Estimated by a model fitted to DFT

Ni2B(110) [I4/mcm] deposited on MoO3(100) [Pnma]
functional: ML-predicted r2SCAN+rVV10
remark: this method failed a lab check: work of separation
separation work: 1.7 J m-2

Fm-3m ScAs(100) on R-3m SrNiF6(11-20)
functional: ML-predicted r2SCAN+rVV10
remark: this method failed a lab check: work of separation
separation work: 2.6 J m-2

I4/mcm Ta5Si3(110) on P-3m1 MgBe2N2(0001)
functional: ML-predicted r2SCAN+rVV10
remark: this method failed a lab check: work of separation
separation work: 2.4 J m-2

I4/m Ti5Te4(100) on P6/mmm TiB2(10-12)
functional: ML-predicted r2SCAN+rVV10
separation work: 1.7 J m-2

Pd2B(110) [Pnnm] deposited on RhSi(110) [P213]
functional: ML-predicted r2SCAN+rVV10
separation work: 3 J m-2

P-3m1 Zr5Te6(10-11) on I-42d CuGaTe2(110)
functional: ML-predicted r2SCAN+rVV10
remark: this method failed a lab check: work of separation
separation work: 0.7 J m-2

Zn(0001) [P63/mmc] deposited on BaF2(111) [Fm-3m]
functional: ML-predicted r2SCAN+rVV10
remark: this method failed a lab check: work of separation
separation work: 0.5 J m-2

Mo(110)/Bi2O3(−101)
functional: ML-predicted r2SCAN+rVV10
remark: this method failed a lab check: a work of adhesion's change between two substrates
ideal work of separation (W_sep): 2.1 J m-2

Co2AlSi2(11-20) [P-3m1] deposited on Ti3AlC2(0001) [P63/mmc]
functional: ML-predicted r2SCAN+rVV10
separation work: 4.4 J m-2

Ag(111) [Fm-3m] deposited on Fe3Al(100) [Fm-3m]
functional: ML-predicted r2SCAN+rVV10
separation work: 2.5 J m-2

P6/mmm TaB2(0001) on R-3m RbErO2(0001)
functional: ML-predicted r2SCAN+rVV10
remark: this method failed a lab check: work of separation
separation work: 0.5 J m-2

K2HgO2(001) [I4/mmm] deposited on YCuS2(100) [Pnma]
functional: ML-predicted r2SCAN+rVV10
separation work: 0.3 J m-2

Ti2N(110) [P42/mnm] deposited on LaCd(110) [Pm-3m]
functional: ML-predicted r2SCAN+rVV10
separation work: 2.1 J m-2

TiTe2(0001) [P-3m1] deposited on LaSb5O12(10-14) [R-3m]
functional: ML-predicted r2SCAN+rVV10
remark: this method failed a lab check: work of separation
separation work: 0.2 J m-2

Cr(110) [Im-3m] deposited on IrF3(10-14) [R-3c]
functional: ML-predicted r2SCAN+rVV10
remark: this method failed a lab check: work of separation
separation work: 4.7 J m-2

YScO3(001) [Pnma] deposited on BP(110) [F-43m]
functional: ML-predicted r2SCAN+rVV10
separation work: 2.1 J m-2